amorphous (SiO$_{2}$)$_{0.639}$(Al$_{2}$O$_{3}$)$_{0.197}$(Y$_{2}$O$_{3}$)$_{0.163}$ by ML-r2SCAN with HSE06's shift (remark: a learned potential made the glass; this method failed a lab check) → estimated Tauc optical gap 6.43 eV
amorphous (ZrO$_{2}$)$_{0.57}$(GeO$_{2}$)$_{0.29}$(SrO)$_{0.14}$ by ML-r2SCAN with HSE06's shift (remark: a learned potential made the glass; this method failed a lab check) → estimated Tauc optical gap 5.24 eV
amorphous La$_{17}$As$_{15}$Se$_{68}$ by ML-r2SCAN with HSE06's shift (remark: a learned potential made the glass; this method failed a lab check) → estimated Tauc optical gap 1.73 eV
amorphous Ti77Ge23 oxynitride with 6% N by ML-r2SCAN with HSE06's shift (remark: a learned potential made the glass; this method failed a lab check) → estimated Tauc optical gap 3.83 eV
amorphous (ZrO$_{2}$)$_{0.47}$(HfO$_{2}$)$_{0.437}$(La$_{2}$O$_{3}$)$_{0.093}$ by ML-r2SCAN with HSE06's shift (remark: a learned potential made the glass; this method failed a lab check) → estimated Tauc optical gap 5.26 eV
amorphous (ZrO$_{2}$)$_{0.592}$(Nb$_{2}$O$_{5}$)$_{0.239}$(Ta$_{2}$O$_{5}$)$_{0.169}$ by ML-r2SCAN with HSE06's shift (remark: a learned potential made the glass; this method failed a lab check) → estimated Tauc optical gap 4.39 eV
amorphous Ge$_{17}$Te$_{27}$Se$_{56}$ by ML-r2SCAN with HSE06's shift (remark: a learned potential made the glass; this method failed a lab check) → estimated Tauc optical gap 1.17 eV
amorphous Al$_{0.54}$Si$_{0.4}$Hf$_{0.06}$O$_{1.237}$N$_{0.329}$ by ML-r2SCAN with HSE06's shift (remark: a learned potential made the glass; this method failed a lab check) → estimated Tauc optical gap 5.20 eV